Approximate values from a learned model for known or invented materials (not simulated directly)

Crystal; Symmetry; System; Functional; Workfunction [eV]
Ru8Ni; I4/mmm; (301) surface; ML-DFT (r2SCAN); 5.03
In6BiSe5S4; P21/m; (011) surface; ML-r²SCAN+rVV10; 4.79
Pt3Co4; R-3m; (10-11) surface; ML-r²SCAN+rVV10; 4.98
HfTe2; P-3m1; (10-12) surface; ML-optB86b-vdW; 4.82